# Surrogate-model predictions

ML-r²SCAN predicts that tetragonal Au2 Ru1 Y3 [P4/mmm, no. 123] has a plasma frequency of 4.90 eV.